Please note that all values here are machine-learned estimates of the indicated method's results, not actual calculations or measurements. Some random noise has been added.

Evaluating the bulk-to-interface segregation energy for an interstitial Zr atom at the junction of Nb4N5 and Si (100) (remark: an idealized interface) with ML-predicted r²SCAN gives -3.1 eV.
For Be on Al's site next to Si on O's site in α-Al2O3 (R-3c), we find the ML-predicted HSE06 binding energy (positive if they attract) (between neutral defects) to be 2.8 eV.
At the ML-predicted r²SCAN level, the interface segregation energy (lowest-energy interface site minus semiconductor bulk site) for substitutional B at the boundary between SiGe (110) and a film of PdSi (MnP type) (remark: an idealized interface) is -0.5 eV.
ML-predicted HSE06 predicts the Eb for neutral defects (positive = bound) for the Sn–Cu complex (SnSi–CuSi) in zincblende SiGe (alloy in an ordered configuration) to be 0.4 eV.
Applied to a film of TiN (001) on TaSi2 (10-11) with O at 0.38 monolayer coverage at the interface (remark: not checked against measurements), ML-predicted r²SCAN gives the impurity-modified work of separation as about 1.10 J/m².
Turning to an extra Cu atom between lattice sites at the interface that Ge (111) forms with CoSi2 (remark: an idealized interface), the ML-predicted r²SCAN segregation energy amounts to -1.25 eV.
The ML-predicted HSE06 number for the pair binding energy (energy of the isolated neutral defects minus that of the neutral pair) of one N atom in place of a host Se atom paired with an extra Cl atom on the monolayer at nearest-neighbour distance in ML MoSe2 is about 1.4 eV.
The ML-predicted r2SCAN+rVV10 prediction for the relaxed separation energy per unit area of Ag (111) deposited over Mn at a dose of 9.5e14 cm^-2 on ZrN (001) (remark: this method has passed no lab check, and failed one on pairs that react) is 3.2 J/m².
The value we adopt for the ML-predicted r²SCAN segregation energy (final minus initial energy as the dopant leaves the semiconductor interior for the best interface site) of Zn substituting for Si at the Ga (α-gallium)/Si (110) interface (remark: an idealized interface) is -0.9 eV.
The entry for the Te(O)-Hᵢ complex in tetragonal SnO records the ML-predicted HSE06 binding energy (positive if they attract) (between neutral defects) as 0.08 eV.
The entry for Ta (110) deposited over Cr impurities at 7.5e14 cm⁻² on AlF3 (10-10) (remark: not checked against measurements) records the ML-predicted r²SCAN relaxed work of adhesion as 1.16 J/m².
ML-predicted r2SCAN+rVV10 predicts the relaxed work of adhesion for a film of TiAl (101) on TaN-ended Ta2N (11-21) with 8.8 atoms/nm² of C at the interface (remark: this method has passed no lab check, and failed one on pairs that react) to be 4.0 J/m².
System: a vacancy whose nearest neighbours include one P and one B in diamond cubic silicon; functional: ML-predicted HSE06; total neutral-cluster binding energy: 2.4 eV.
